InGaN (18.75% In)/AlGaN (50% Al) heterostructure grown on In0.0625Ga0.9375N(0001)
functional: ML-HSE06 + spin-orbit coupling
remark: this method failed a lab check
conduction band offset (Al0.5Ga0.5N relative to In0.1875Ga0.8125N): 1.07 eV

Ge/InAlAs (37.5% In) heterostructure grown on AlAs(001)
functional: ML-HSE06 + spin-orbit coupling
remark: this method failed a lab check
conduction band offset (In0.375Al0.625As relative to Ge): 0.23 eV

SiGe (87.5% Ge)/GaAs heterostructure grown on Ge(110)
functional: ML-HSE06 + spin-orbit coupling
remark: this method failed a lab check
conduction band offset (GaAs relative to Si0.125Ge0.875): 0.02 eV

MgSSe (75% Se)/InAlAs (37.5% In) heterostructure grown on Hg0.25Cd0.75S(001)
functional: ML-HSE06 + spin-orbit coupling
remark: this method failed a lab check
conduction band offset (In0.375Al0.625As relative to MgS0.25Se0.75): -0.21 eV

In0.125Ga0.875N/AlN on Al0.1875Ga0.8125N(0001)
functional: ML-HSE06 + spin-orbit coupling
remark: this method failed a lab check
conduction band offset (AlN relative to In0.125Ga0.875N): 1.71 eV

In0.5Al0.5As0.9375Sb0.0625/In0.5625Al0.4375As0.9375P0.0625 heterostructure grown on InP(001)
functional: ML-HSE06 + spin-orbit coupling
remark: this method failed a lab check
conduction band offset (In0.5625Al0.4375As0.9375P0.0625 relative to In0.5Al0.5As0.9375Sb0.0625): -0.03 eV

CdSeTe (93.75% Te)/Hg0.375Cd0.625S0.25Te0.75 heterostructure grown on CdTe(001)
functional: ML-HSE06 + spin-orbit coupling
remark: this method failed a lab check
conduction band offset (Hg0.375Cd0.625S0.25Te0.75 relative to CdSe0.0625Te0.9375): -0.60 eV

SiSn (6.25% Sn)/Ge heterostructure grown on Si(110)
functional: ML-HSE06 + spin-orbit coupling
remark: this method failed a lab check
conduction band offset (Ge relative to Si0.9375Sn0.0625): 0.21 eV

Si0.59375Ge0.375Sn0.03125/Ge0.875Sn0.125 on GaAs(110)
functional: ML-HSE06 + spin-orbit coupling
remark: this method failed a lab check
conduction band offset (Ge0.875Sn0.125 relative to Si0.59375Ge0.375Sn0.03125): -0.01 eV

InGaAs (75% In)/InGaAs (18.75% In) heterostructure grown on InP(001)
functional: ML-HSE06 + spin-orbit coupling
remark: this method failed a lab check
conduction band offset (In0.1875Ga0.8125As relative to In0.75Ga0.25As): 0.21 eV

In0.625Al0.375As0.5625P0.4375/Zn0.6875Cd0.3125S0.125Se0.875 heterostructure grown on GaAs(001)
functional: ML-HSE06 + spin-orbit coupling
remark: this method failed a lab check
conduction band offset (Zn0.6875Cd0.3125S0.125Se0.875 relative to In0.625Al0.375As0.5625P0.4375): -0.32 eV

InAlSb (37.5% In)/InAlAs (68.75% In) heterostructure grown on GaSb(001)
functional: ML-HSE06 + spin-orbit coupling
remark: this method failed a lab check
conduction band offset (In0.6875Al0.3125As relative to In0.375Al0.625Sb): -1.01 eV

AlAsSb (18.75% Sb)/InAsP (87.5% P) heterostructure grown on InP(001)
functional: ML-HSE06 + spin-orbit coupling
remark: this method failed a lab check
conduction band offset (InAs0.125P0.875 relative to AlAs0.8125Sb0.1875): -0.45 eV

AlAsSb (37.5% Sb)/CdMgS (87.5% Cd) heterostructure grown on InP(110)
functional: ML-HSE06 + spin-orbit coupling
remark: this method failed a lab check
conduction band offset (Cd0.875Mg0.125S relative to AlAs0.625Sb0.375): -0.89 eV

InGaP (50% In)/GaSb heterostructure grown on Si0.25Ge0.75(001)
functional: ML-HSE06 + spin-orbit coupling
remark: this method failed a lab check
conduction band offset (GaSb relative to In0.5Ga0.5P): 0.00 eV

In0.5Ga0.5P/Al0.25Ga0.75As on GaP(001)
functional: ML-HSE06 + spin-orbit coupling
remark: this method failed a lab check
conduction band offset (Al0.25Ga0.75As relative to In0.5Ga0.5P): 0.07 eV

InAlAs (56.25% In)/GaAsSb (68.75% Sb) heterostructure grown on InP(001)
functional: ML-HSE06 + spin-orbit coupling
remark: this method failed a lab check
conduction band offset (GaAs0.3125Sb0.6875 relative to In0.5625Al0.4375As): 0.17 eV

Si/In0.4375Ga0.5625P on Si0.28125Ge0.71875(001)
functional: ML-HSE06 + spin-orbit coupling
remark: this method failed a lab check
conduction band offset (In0.4375Ga0.5625P relative to Si): 0.77 eV

GaAsSb (62.5% Sb)/ZnSeTe (18.75% Te) heterostructure grown on GaAs(001)
functional: ML-HSE06 + spin-orbit coupling
remark: this method failed a lab check
conduction band offset (ZnSe0.8125Te0.1875 relative to GaAs0.375Sb0.625): -0.02 eV

Al0.6875Ga0.3125As0.75P0.25/In0.5Al0.5As0.6875Sb0.3125 on Si0.5Ge0.5(001)
functional: ML-HSE06 + spin-orbit coupling
remark: this method failed a lab check
conduction band offset (In0.5Al0.5As0.6875Sb0.3125 relative to Al0.6875Ga0.3125As0.75P0.25): -0.07 eV

In0.125Al0.5Ga0.375As/In0.0625Al0.4375Ga0.5As on GaAs(001)
functional: ML-HSE06 + spin-orbit coupling
remark: this method failed a lab check
conduction band offset (In0.0625Al0.4375Ga0.5As relative to In0.125Al0.5Ga0.375As): 0.02 eV

CdSe/AlSb on GaSb(001)
functional: ML-HSE06 + spin-orbit coupling
remark: this method failed a lab check
conduction band offset (AlSb relative to CdSe): 1.29 eV

In0.1875Al0.5Ga0.3125As/GaAsSb (12.5% Sb) heterostructure grown on GaAs(001)
functional: ML-HSE06 + spin-orbit coupling
remark: this method failed a lab check
conduction band offset (GaAs0.875Sb0.125 relative to In0.1875Al0.5Ga0.3125As): -0.30 eV

InAs/MgSe heterostructure grown on AlP0.0625Sb0.9375(001)
functional: ML-HSE06 + spin-orbit coupling
remark: this method failed a lab check
conduction band offset (MgSe relative to InAs): 1.34 eV